For Sr$_2$NiRu$_{0.03}$Te$_{0.97}$O$_6$, the room-temperature ML-estimated bandgap is 3.3 electron volts.

For Ba$_2$ErPtO$_6$, the room-temperature ML-estimated bandgap is 2.3 electron volts.